ML-r2SCAN+rVV10 with HSE06 band edges predicts that Im-3m Li(100) on R-3c NdAlO3(11-20) (remark: this method failed a lab check; 4f levels left out) has a p-type Schottky barrier of 4.7 eV.